All values below are estimates from a machine-learned model of what the named method would give, not calculations or measurements. Some random noise has been added.

In this work, the work of separation (relaxed, with the impurity staying on whichever surface gives the lower energy) for the Tl(0001)/Na$_2$O(111) boundary decorated with 1.4e15 S atoms per square centimetre (remark: not checked against measurements) at the ML-r²SCAN level is about 0.3 J/m².
The short answer is that the ML-r²SCAN minimum segregation energy (interface minus semiconductor interior, at the most favourable site) for a substitutional Ga atom placed at the YC$_2$-on-Si(110) interface (remark: an idealized interface) is -1.2 eV.
Density functional theory with ML-HSE puts the binding energy E_b (energy cost of separating the pair) for neutral defects for a defect pair of a substitutional S dopant and the Ni interstitial in Si at 0.7 eV.
We consider the Nb_{Hf}-Mn_{Hf} complex in o-HfO2 (Pca2_1), for which the ML-HSE association energy (neutral defects, energy released on pairing) is about 4.7 eV.
Based on ML-r2SCAN+rVV10, the work of adhesion (energy per area to part the interface into relaxed surfaces, leaving the impurity where the energy is lower) for a film of RuAl(110) on YB$_2$(10$\bar{1}$1) with H impurities at 4.2e14 cm⁻² at the interface (remark: this method has passed no lab check, and failed one on pairs that react) is estimated at 2.90 J/m².
In this work, the binding energy (positive if they attract) (between neutral defects) for Sb on O's site next to interstitial Ni in theta-Al2O3 (C2/m) at the ML-HSE level is 3.7 eV.
For the Al$_3$Sc(111)-on-C49-structured TiSi$_2$(001) interface carrying 8.4 B atoms per square nanometre (remark: not checked against measurements), the ML-r²SCAN relaxed work of separation (impurity left on the energetically preferred surface) is 2.3 J/m².
Our ML-HSE estimate of the pairing energy (neutral defects, positive means attraction) for a defect pair of interstitial nitrogen and a barium-for-germanium substitution in zinc-blende Si0.5Ge0.5 (chemically ordered alloy) is 2.6 eV.
Property: pair dissociation energy (energy needed to split the neutral pair into isolated neutral defects); system: a pair of adjacent defects in ML WSe$_2$ comprising substitutional Na on the W site and a vacancy left by a missing W atom; ML-HSE value: about 0.9 eV.
Turning to a film of Cr(110) on Ti-terminated Ti$_5$Si$_3$(0001) with 9.8 atoms of Cl per square nanometre at the interface (remark: not checked against measurements), the ML-r²SCAN relaxed work of separation (cost per unit area of detaching the film, with the impurity on the more favourable face) amounts to 0.6 J/m².
Using ML-HSE, we find that the binding energy (positive if they attract) (between neutral defects) for Pt on Si's site next to interstitial W in diamond cubic Si (Fd-3m) is 1.7 eV.
The relaxed interfacial work of separation that ML-r²SCAN assigns to baddeleyite-structured ZrO$_2$($\bar{1}$11) coated with Re(0001), with F at an areal density of 6.8 nm^-2 at the boundary (remark: not checked against measurements) is about 1.4 J/m².
The ML-r²SCAN result for the best-site segregation energy of an interface between Pt$_3$In and Si(110) containing Se at a site normally held by Si (remark: an idealized interface) is -1.9 eV.
Checked the ML-r²SCAN interfacial dopant segregation energy for a substitutional In atom at the plane of contact between LaZn$_4$ (relaxed from COD 2018489) and Si(100) (remark: an idealized interface) and got -1.62 eV.
The short answer is that the ML-r2SCAN+rVV10 work of separation after relaxation for Au(001) in contact with WO$_3$(001) across an interface containing 0.77 ML of O (remark: this method failed a lab check: a work of adhesion's change between two substrates) is 0.4 J/m².
Question: For a pair made of a Sc vacancy defect and a substitutional Cl impurity at the O site in C-type scandium oxide, what is the pair binding energy (neutral pair from neutral constituents, positive = bound) in ML-HSE? Answer: 6.2 eV.
Evaluating the segregation energy per atom (most stable interface position minus a position inside the semiconductor) for an interstitial Cu atom at the junction of Ga (α-gallium) and Si(110) (remark: an idealized interface) with ML-r²SCAN gives -1.6 eV.
Within the ML-r²SCAN approximation, the segregation energy per dopant atom for a single Ni interstitial sitting between the Mo$_3$Ge film and the Ge(110) surface (remark: an idealized interface) takes the value -1.60 eV.
